Values estimated by a neural network for materials that may not exist

ML-r²SCAN run on LiGdO2 (Pnma, #62), temperature: 300 K finished: lattice thermal conductivity including grain-boundary scattering (100 nm grains) = 3.2 W/(m K)
ML-r²SCAN run on YCrIn (P4/nmm, #129) finished: bulk modulus (K) = 64 GPa